a-SiO2/(Li,Dy)O_x/a-HfO2 (Li:Dy = 50:50 in the interlayer) by ML-r²SCAN (remark: a learned potential made the glass; this method failed a lab check; the HfO2 is largely crystalline) -> threshold shift -0.673 V
orthorhombic strontium zirconate (010) with a CsCl-type VTc(111) overlayer by ML-r2SCAN+rVV10 with HSE06 band edges (remark: this method failed a lab check) -> electron barrier 1.62 eV
ZrPb/a-HfO2 interface by ML-r²SCAN (remark: a learned potential made the glass; this method failed a lab check) -> effective work function 3.67 eV
Ba1 Pt9 Sc2 in R-3m, diffusion of interstitial Pt, path: the easiest by ML-r2SCAN on a learned potential's paths -> migration barrier 1.18 eV
Sb(0001) on SrMoO4(112) (scheelite structure) by ML-r2SCAN+rVV10 with HSE06 band edges -> electron barrier 1.27 eV
β-AlIn0.25Ga0.75O3/β-Al0.25In0.25Ga1.5O3 heterojunction, (010) orientation, at the in-plane lattice constant of β-Al0.5Ga1.5O3 by an ML model of a dielectric-dependent hybrid + spin-orbit coupling (remark: this method failed a lab check) -> electron barrier from the first layer into the second -0.65 eV
(2 -3 1)-oriented Ga1 O8 Ti3 surface in P-1 by ML-PBEsol -> surface energy 0.74 J/m2
Gd3 La1 O6 in Cmc2_1 by ML-r2SCAN+U and HSE06 -> static permittivity 18.1